Output of a DFT surrogate for known or invented materials (not first-principles results).

Calculations on orthorhombic RuSb<sub>2</sub>(101)/Ba<sub>3</sub>SiO<sub>5</sub>(101) [P4/ncc] with ML-r2SCAN+rVV10 with HSE06 band edges yield a valence band offset ΔE<sub>v</sub> (positive if lower in Ba<sub>3</sub>SiO<sub>5</sub>) of 2.4 eV.
With ML-r2SCAN+rVV10, we obtain for amorphous Al<sub>0.46</sub>Si<sub>0.18</sub>C<sub>0.16</sub>H<sub>0.2</sub> (2.996 g/cm3) (remark: a learned potential made the glass) an energy of formation from the elements of 0.1 eV per atom.
Calculations on Fe(110) in contact with MnP-type NiGe(011) with ML-r2SCAN+rVV10 (remark: this method failed a lab check) yield a work of separation of 3.2 J/m^2.
With ML-r2SCAN, quasi-harmonic to first order, we obtain for Si<sub>4</sub>Sn<sub>2</sub>N<sub>6</sub>O<sub>27</sub> [P1] a direction-averaged linear expansion coefficient α<sub>L</sub>(300 K) computed with the r2SCAN functional of 13 10⁻⁶/K.